Values estimated by a neural network:

manganese tin silicide Mn$_5$SnSi$_2$ (Amm2, orthorhombic) by ML-r2SCAN -> maximum plasma frequency 3.38 eV
Y-Zn-Ir-Pd compound Y$_2$Zn$_{16}$Ir$_3$Pd$_7$ (P4/mmm, tetragonal) by ML-r2SCAN -> maximum plasma frequency 4.59 eV
magnesium ruthenium silicide MgRu$_6$Si$_4$ (P$\bar{6}$m2, hexagonal) by ML-r2SCAN -> maximum plasma frequency 3.68 eV
Ti-Mo-Ir compound Ti$_4$Mo$_2$Ir$_9$ (C2/m, monoclinic) by ML-r2SCAN -> maximum plasma frequency 3.92 eV
Hf4ZnC2Bi2 (R3m) by ML-r2SCAN -> maximum plasma frequency 4.69 eV
Y-Au-In compound Y$_4$Au$_5$In (P4/mmm, tetragonal) by ML-r2SCAN -> maximum plasma frequency 4.94 eV
lanthanum lutetium oxide LaLuO$_2$ (R$\bar{3}$m, rhombohedral) by ML-r2SCAN -> maximum plasma frequency 3.79 eV
Ir$_3$Ba$_2$SbO$_{12}$ (R$\bar{3}$m, rhombohedral) by ML-r2SCAN -> maximum plasma frequency 1.05 eV
Y-V-Sn compound YV$_6$Sn$_4$ (R$\bar{3}$m, rhombohedral) by ML-r2SCAN -> maximum plasma frequency 2.33 eV
Au-In-Sn compound Au$_3$In$_2$Sn$_2$ (C2/m, monoclinic) by ML-r2SCAN -> maximum plasma frequency 6.86 eV
Ca-Au-Y compound Ca$_2$Au$_2$Y (C2/m, monoclinic) by ML-r2SCAN -> maximum plasma frequency 3.10 eV
YLaCa$_2$SrBa (P$\bar{3}$m1, trigonal) by ML-r2SCAN -> maximum plasma frequency 1.74 eV
orthorhombic PrPd3Al5 (Cmcm) by ML-r2SCAN -> maximum plasma frequency 5.31 eV
Au$_3$CuGa$_{16}$Zr$_3$La$_6$ (P6$_3$/mmc, hexagonal) by ML-r2SCAN -> maximum plasma frequency 2.86 eV
TiBSi (P$\bar{6}$2m, hexagonal) by ML-r2SCAN -> maximum plasma frequency 4.42 eV
Ge$_2$IrSe$_6$ (C2/m, monoclinic) by ML-r2SCAN -> maximum plasma frequency 2.85 eV
calcium manganese germanide Ca$_2$MnGe$_3$ (P6/mmm, hexagonal) by ML-r2SCAN -> maximum plasma frequency 3.20 eV
Sr-Pd-Cu-Ba compound SrPdCuBa$_5$ (Imm2, orthorhombic) by ML-r2SCAN -> maximum plasma frequency 1.90 eV
Mn-In-Ni-Pd compound Mn$_4$In$_4$Ni$_3$Pd$_4$ (P$\bar{4}$m2, tetragonal) by ML-r2SCAN -> maximum plasma frequency 5.94 eV
Mg-Hf-Ti compound MgHfTi$_2$ (P4mm, tetragonal) by ML-r2SCAN -> maximum plasma frequency 3.07 eV
Dy-Zr-Sn compound DyZrSn (P4/nmm, tetragonal) by ML-r2SCAN -> maximum plasma frequency 3.14 eV
Zr2Nb3FeGe4 (I-4) by ML-r2SCAN -> maximum plasma frequency 2.15 eV
Re$_4$Cu$_7$Zn$_7$V$_5$Ti$_7$ (P$\bar{1}$, triclinic) by ML-r2SCAN -> maximum plasma frequency 2.44 eV
Co-Ni-Pt compound Co$_4$Ni$_4$Pt (I4/mmm, tetragonal) by ML-r2SCAN -> maximum plasma frequency 5.97 eV
Sr-Pt-Au-In compound Sr$_2$PtAuIn$_4$ (Amm2, orthorhombic) by ML-r2SCAN -> maximum plasma frequency 4.57 eV
Th$_4$SiBi$_3$ (P2/c, monoclinic) by ML-r2SCAN+rVV10 -> maximum plasma frequency 3.22 eV
Au$_6$Pd$_2$Ag$_{10}$Cu$_{14}$Ga$_{21}$ (I$\bar{4}$m2, tetragonal) by ML-r2SCAN -> maximum plasma frequency 6.45 eV
Sc$_4$SbSe$_2$ (Cmcm, orthorhombic) by ML-r2SCAN -> maximum plasma frequency 2.29 eV
Ca12Hf5Ni5As2 (Cmmm) by ML-r2SCAN -> maximum plasma frequency 2.23 eV
Ag-Rh compound Ag$_8$Rh (I4/mmm, tetragonal) by ML-r2SCAN -> maximum plasma frequency 5.83 eV
Sr-Au-Zn compound Sr$_6$Au$_5$Zn (Immm, orthorhombic) by ML-r2SCAN -> maximum plasma frequency 5.04 eV
Cr3Ni4Zn2 (C2/m) by ML-r2SCAN -> maximum plasma frequency 2.53 eV